According to ML-r2SCAN, rhombohedral NaIO<sub>3</sub> (R3c) (remark: without LO-TO splitting) has a maximum zone-center phonon frequency (no LO-TO splitting) of 800 cm^-1.
At the ML-r2SCAN level, cubic Ni<sub>2</sub>BAl (Fm-3m) (remark: without LO-TO splitting) shows a maximum zone-center phonon frequency (no LO-TO splitting) of 548 cm^-1.
According to ML-r2SCAN, orthorhombic La<sub>3</sub>InSe<sub>6</sub> (Pnnm) (remark: without LO-TO splitting) has a maximum zone-center phonon frequency (no LO-TO splitting) of 238 cm^-1.
At the ML-r²SCAN+rVV10 level, orthorhombic Ta<sub>4</sub>SiTe<sub>4</sub> (Pbam) (remark: without LO-TO splitting) shows a maximum zone-center phonon frequency (no LO-TO splitting) of 449 cm^-1.
At the ML-r²SCAN+rVV10 level, monoclinic Na<sub>3</sub>BeInSe<sub>4</sub> (P2<sub>1</sub>/m) (remark: without LO-TO splitting) shows a maximum zone-center phonon frequency (no LO-TO splitting) of 507 cm^-1.
At the ML-r2SCAN level, tetragonal Mg<sub>30</sub>CdCaO<sub>32</sub> (P4/mmm) (remark: without LO-TO splitting) shows a maximum zone-center phonon frequency (no LO-TO splitting) of 648 cm^-1.
At the ML-r2SCAN level, monoclinic CaCr<sub>2</sub>O<sub>7</sub> (P2<sub>1</sub>) (remark: without LO-TO splitting) shows a maximum zone-center phonon frequency (no LO-TO splitting) of 1055 cm^-1.
According to ML-r2SCAN, cubic Fe<sub>21</sub>ScB<sub>20</sub> (Pm-3m) (remark: without LO-TO splitting) has a maximum zone-center phonon frequency (no LO-TO splitting) of 842 cm^-1.
According to ML-r²SCANh, monoclinic Ba<sub>2</sub>Ti<sub>6</sub>O<sub>11</sub>N<sub>2</sub> (C2/m) (remark: without LO-TO splitting) has a maximum zone-center phonon frequency (no LO-TO splitting) of 914 cm^-1.
According to ML-HSEsol, monoclinic Cr<sub>2</sub>AuIrSi<sub>2</sub> (C2) (remark: without LO-TO splitting) has a maximum zone-center phonon frequency (no LO-TO splitting) of 425 cm^-1.
According to ML-r²SCAN+rVV10, tetragonal AgBi<sub>2</sub>AsSe<sub>2</sub> (I-4m2) (remark: without LO-TO splitting) has a maximum zone-center phonon frequency (no LO-TO splitting) of 180 cm^-1.
At the ML-r2SCAN level, monoclinic AgNiSe<sub>4</sub> (C2/m) (remark: without LO-TO splitting) shows a maximum zone-center phonon frequency (no LO-TO splitting) of 245 cm^-1.
According to ML-r²SCAN+rVV10, monoclinic K<sub>2</sub>CdGeTeS<sub>3</sub> (Cm) (remark: without LO-TO splitting) has a maximum zone-center phonon frequency (no LO-TO splitting) of 384 cm^-1.
At the ML-r2SCAN level, BiLiS2 (P3m1) (remark: without LO-TO splitting) shows a maximum zone-center phonon frequency (no LO-TO splitting) of 348 cm^-1.
At the ML-HSE06+D3 level, orthorhombic Cu<sub>2</sub>ZnSiS<sub>4</sub> (Cmcm) (remark: without LO-TO splitting) shows a maximum zone-center phonon frequency (no LO-TO splitting) of 551 cm^-1.
According to ML-r²SCAN+rVV10, orthorhombic La<sub>6</sub>TlSi<sub>3</sub>Te<sub>15</sub>Se<sub>3</sub> (Amm2) (remark: without LO-TO splitting) has a maximum zone-center phonon frequency (no LO-TO splitting) of 375 cm^-1.
According to ML-r2SCAN, monoclinic YAg<sub>2</sub>Zn<sub>2</sub>GaTe<sub>2</sub>O<sub>12</sub> (C2/c) (remark: without LO-TO splitting) has a maximum zone-center phonon frequency (no LO-TO splitting) of 723 cm^-1.
According to ML-r2SCAN, monoclinic PdAsS (P2<sub>1</sub>/c) (remark: without LO-TO splitting) has a maximum zone-center phonon frequency (no LO-TO splitting) of 366 cm^-1.
At the ML-r²SCAN+U level, tetragonal ZnBe<sub>2</sub>O<sub>3</sub> (I-4m2) (remark: without LO-TO splitting) shows a maximum zone-center phonon frequency (no LO-TO splitting) of 814 cm^-1.
At the ML-r2SCAN level, orthorhombic Mg<sub>2</sub>SiGeN<sub>4</sub> (Pmn2<sub>1</sub>) (remark: without LO-TO splitting) shows a maximum zone-center phonon frequency (no LO-TO splitting) of 870 cm^-1.
According to ML-r2SCAN, cubic AlCr<sub>4</sub>S<sub>8</sub> (F-43m) (remark: without LO-TO splitting) has a maximum zone-center phonon frequency (no LO-TO splitting) of 423 cm^-1.
At the ML-r2SCAN level, trigonal Cs<sub>3</sub>Ca<sub>2</sub>PbF<sub>9</sub> (P-3m1) (remark: without LO-TO splitting) shows a maximum zone-center phonon frequency (no LO-TO splitting) of 443 cm^-1.
At the ML-r²SCAN+rVV10 level, hexagonal Be<sub>2</sub>Zn<sub>4</sub>Mo<sub>6</sub>Se<sub>9</sub>O<sub>3</sub> (P6<sub>3</sub>mc) (remark: without LO-TO splitting) shows a maximum zone-center phonon frequency (no LO-TO splitting) of 816 cm^-1.
At the ML-r²SCAN+rVV10 level, Na2AsPS4 (P1) (remark: without LO-TO splitting) shows a maximum zone-center phonon frequency (no LO-TO splitting) of 511 cm^-1.
At the ML-r2SCAN level, monoclinic Sr<sub>3</sub>MnSb<sub>2</sub>O<sub>9</sub> (P2<sub>1</sub>) (remark: without LO-TO splitting) shows a maximum zone-center phonon frequency (no LO-TO splitting) of 739 cm^-1.
At the ML-r2SCAN level, monoclinic Ag<sub>5</sub>Bi<sub>2</sub>F<sub>12</sub> (C2/m) (remark: without LO-TO splitting) shows a maximum zone-center phonon frequency (no LO-TO splitting) of 426 cm^-1.
According to ML-r²SCAN+U, tetragonal MnHfSnO<sub>6</sub> (P4<sub>2</sub>nm) (remark: without LO-TO splitting) has a maximum zone-center phonon frequency (no LO-TO splitting) of 789 cm^-1.
According to ML-r2SCAN, Ag2InBTe4 (I-4) (remark: without LO-TO splitting) has a maximum zone-center phonon frequency (no LO-TO splitting) of 479 cm^-1.
According to ML-r²SCAN+rVV10, triclinic Hf<sub>2</sub>S<sub>7</sub> (P-1) (remark: without LO-TO splitting) has a maximum zone-center phonon frequency (no LO-TO splitting) of 550 cm^-1.
At the ML-r2SCAN level, GeRuSiO6 (P42nm) (remark: without LO-TO splitting) shows a maximum zone-center phonon frequency (no LO-TO splitting) of 847 cm^-1.
At the ML-r2SCAN level, tetragonal Sr<sub>2</sub>Ru<sub>5</sub>Ga<sub>9</sub> (I4/mmm) (remark: without LO-TO splitting) shows a maximum zone-center phonon frequency (no LO-TO splitting) of 279 cm^-1.
At the ML-r²SCAN+rVV10 level, monoclinic C<sub>3</sub>H<sub>3</sub>O<sub>3</sub>N<sub>3</sub> (C2/c) (remark: without LO-TO splitting) shows a maximum zone-center phonon frequency (no LO-TO splitting) of 3463 cm^-1.